Machine-learning estimates, not calculations

## 4H-carborundum, Cl(C)–Ag(C)
estimated HSE06 results
remark: shallow levels aren't counted
trap level E_t − E_v (−/0): 2.71 eV

## diamond cubic Si [Fd-3m], interstitial Mn next to interstitial Ni
surrogate HSE06 results
remark: shallow levels aren't counted
trap level E_t − E_v (0/+): 0.94 eV

## monoclinic HfO2 [P21/c], Li on Hf's site next to N on O's site
ML-HSE06 results
remark: shallow levels aren't counted
trap level E_t − E_v (+/2+): 1.69 eV